Machine-learning estimates, not calculations

ML-predicted r2SCAN+rVV10 predicts that the trigonal nickel ditelluride (0001)/bcc potassium(110) interface has a work of separation W_sep of 0.79 J m⁻². ML-predicted r2SCAN+rVV10 gives the kesterite Cu2ZnGeTe4(100)/cubic calcium sulfide (100) interface a work of separation W_sep of 0.22 J m⁻². ML-predicted r2SCAN+rVV10 gives the monoclinic cobalt monogermanide (100)/rhombohedral indium borate (10-11) interface (remark: this method failed a lab check: work of separation) a work of separation W_sep of 1.28 J m⁻². ML-predicted r2SCAN+rVV10 predicts that the rhombohedral RbLaO2(10-14)/orthorhombic strontium stannate (001) interface has a work of separation W_sep of 0.79 J m⁻². ML-predicted r2SCAN+rVV10 predicts that P6/mmm ThNi2(10-11) on P4/nmm ZrSiSe(001) has a work of separation W_sep of 1.35 J m⁻². ML-predicted r2SCAN+rVV10 gives the cubic PtSn2(111)/hexagonal scandium diboride (10-11) interface a work of separation W_sep of 1.7 J m⁻². ML-predicted r2SCAN+rVV10 gives the hexagonal iron monostannide (0001)/tetragonal barium tritelluride (101) interface (remark: this method failed a lab check: work of separation) a work of separation W_sep of 1.48 J m⁻². ML-predicted r2SCAN+rVV10 predicts that the orthorhombic Y4C5(100)/hexagonal magnesium(10-10) interface has a work of separation W_sep of 1.04 J m⁻². ML-predicted r2SCAN+rVV10 predicts that the hexagonal copper(II) sulfide (0001)/trigonal magnesium chloride (0001) interface (remark: this method failed a lab check: work of separation) has a work of separation W_sep of 0.4 J m⁻². ML-predicted r2SCAN+rVV10 predicts that Im-3m Na(100) on P63/mmc NbSe2(0001) has a work of separation W_sep of 1.35 J m⁻². ML-predicted r2SCAN+rVV10 predicts that the zirconium(0001)–TiSi-ended pentatitanium trisilicide (10−11) (Mn5Si3 structure) interface (remark: this method has passed no lab check, and failed one on pairs that react) has a work of separation W_sep of 3.52 J m⁻². ML-predicted r2SCAN+rVV10 predicts that the perovskite Ti3AlC(111)/orthorhombic SrCaGe(100) interface (remark: this method failed a lab check: work of separation) has a work of separation W_sep of 1.66 J m⁻². ML-predicted r2SCAN+rVV10 gives the bcc sodium(110)/cubic rubidium iodide (100) interface (remark: this method failed a lab check: work of separation) a work of separation W_sep of 0.15 J m⁻². ML-predicted r2SCAN+rVV10 predicts that the Cu3Au-type PaIr3(111)/fcc platinum(111) interface has a work of separation W_sep of 4.71 J m⁻². ML-predicted r2SCAN+rVV10 predicts that the cubic Li2AgSb(110)/orthorhombic CsS(101) interface has a work of separation W_sep of 0.54 J m⁻². ML-predicted r2SCAN+rVV10 predicts that the platinum(111)–TaN-ended tantalum nitride (0001) (ε-TaN structure) interface (remark: this method has passed no lab check, and failed one on pairs that react) has a work of separation W_sep of 2.58 J m⁻². ML-predicted r2SCAN+rVV10 predicts that Pnma Co2Si(001) on P63/mmc Hf2S(0001) has a work of separation W_sep of 4.45 J m⁻². ML-predicted r2SCAN+rVV10 predicts that the hexagonal technetium(10-10)/fcc aluminum(110) interface has a work of separation W_sep of 3.72 J m⁻². ML-predicted r2SCAN+rVV10 predicts that I4/mcm Mo5Ge3(110) on I-42d SiO2(100) (remark: this method failed a lab check: work of separation) has a work of separation W_sep of 2.55 J m⁻². ML-predicted r2SCAN+rVV10 predicts that P63/mmc Be(0001) on Pnma GeSe(001) (remark: this method failed a lab check: work of separation) has a work of separation W_sep of 0.59 J m⁻². ML-predicted r2SCAN+rVV10 predicts that the hexagonal Zr3Al3C5(0001)/orthorhombic ScAlN2(100) [wurtzite (11-20)] interface (remark: this method failed a lab check: work of separation) has a work of separation W_sep of 2.5 J m⁻². ML-predicted r2SCAN+rVV10 predicts that the tetragonal TaMoN(001)/tetragonal Ag2BaGeS4(001) interface (remark: this method failed a lab check: work of separation) has a work of separation W_sep of 0.97 J m⁻². ML-predicted r2SCAN+rVV10 predicts that the marcasite-type copper diselenide (010)/hexagonal Pd2Ge(10-10) interface has a work of separation W_sep of 1.39 J m⁻². ML-predicted r2SCAN+rVV10 gives Y(0001) on MgB-ended MgB2(10−14) (aluminium diboride structure) (remark: this method has passed no lab check, and failed one on pairs that react) a work of separation W_sep of 2.87 J m⁻².